Estimated by a model fitted to DFT

compound	case	theory	result
monoclinic hafnium oxide	complex of sodium in an interstitial position and vanadium in an interstitial position	surrogate hybrid DFT (HSE06)	pairing energy ((Na(i)–vanadium(i)) (q = +4) from Na(i) (q = +1) + vanadium(i) (q = +3), positive if bound) -0.41 eV
4H-SiC	substitutional Ge on the Si sublattice next to a H atom at an interstitial site	ML-HSE06	fixed-charge binding energy for Ge_Si(0) + H_i(+1) → Ge_Si–H_i(+1) 0.14 eV